# A fitted model's guesses for real and hypothetical materials (not simulated directly)

Crystal & Space group & System & Theory & Remark & Result \\
\hline
H$_{2}$ZnSiS$_{4}$ & Pmn2$_{1}$, No. 31 & vacant S site, at the chemical potential limit most favorable to the defect & ML-r²SCAN with HSE06 band edges & further charges may be stable & E$_{form}$ (E$_{F}$ at midgap) 2.1 eV \\
Th$_{3}$AsN$_{3}$ & R$\bar{3}$, No. 148 & Si substituting for N & an ML model of the study of a defect (r²SCAN+rVV10, against HSE06's band edges) & further charges may be stable & formation energy of the defect with the Fermi level at mid-gap, under growth conditions that favour it 3.1 eV \\
Zn$_{5}$CdO$_{6}$ & C2/m, No. 12 & O self-interstitial, at the chemical potential limit most favorable to the defect & ML-r²SCAN with HSE06 band edges & further charges may be stable & E$_{form}$ (E$_{F}$ at midgap) 2.8 eV \\
ZnSnO3 & R3c & interstitial H & an ML model of the study of a defect (r²SCAN, against HSE06's band edges) & further charges may be stable & formation energy of the defect with the Fermi level at mid-gap, under growth conditions that favour it -0.4 eV \\
Sr4Be4Ge19 & I-43m & Bi on Ge's site & an ML model of the study of a defect (r²SCAN, against HSE06's band edges) & further charges may be stable & formation energy of the defect with the Fermi level at mid-gap, under growth conditions that favour it 1.1 eV \\
Zn2TeSe & P3m1 & Sb on Se's site, in the growth that favours it most & ML-r²SCAN+rVV10 with HSE06 band edges & further charges may be stable & E$_{form}$ (E$_{F}$ at midgap) 0.5 eV \\
cadmium sulfide & Ama2, No. 40 & H interstitial, at the chemical potential limit most favorable to the defect & ML-r²SCAN+rVV10 with HSE06 band edges & further charges may be stable & E$_{form}$ (E$_{F}$ at midgap) 1.1 eV \\
aluminum antimonate & P$\bar{4}$2$_{1}$m, No. 113 & Mg substituting for Al & an ML model of the study of a defect (r²SCAN+rVV10, against HSE06's band edges, with one trapped carrier's self-interaction removed) & further charges may be stable & formation energy of the defect with the Fermi level at mid-gap, under growth conditions that favour it 0.8 eV \\
K$_{9}$Na$_{3}$B$_{4}$P$_{6}$N$_{2}$ & C2/c, No. 15 & Be substituting for B, at the chemical potential limit most favorable to the defect & ML-r²SCAN+rVV10 with HSE06 band edges & further charges may be stable & E$_{form}$ (E$_{F}$ at midgap) 0.7 eV \\
zinc silicon arsenide & I$\bar{4}$2d, No. 122 & H interstitial & an ML model of the study of a defect (r²SCAN, against HSE06's band edges) & further charges may be stable & formation energy of the defect with the Fermi level at mid-gap, under growth conditions that favour it 1.9 eV \\
Zn$_{4}$Se$_{3}$O & P$\bar{4}$3m, No. 215 & Mn substituting for Zn, at the chemical potential limit most favorable to the defect & ML-r²SCAN with HSE06 band edges & further charges may be stable & E$_{form}$ (E$_{F}$ at midgap) 0.1 eV \\
Hg$_{2}$CdTe$_{3}$ & Cc, No. 9 & O interstitial & an ML model of the study of a defect (r²SCAN+rVV10, against HSE06's band edges) & further charges may be stable & formation energy of the defect with the Fermi level at mid-gap, under growth conditions that favour it 1.7 eV \\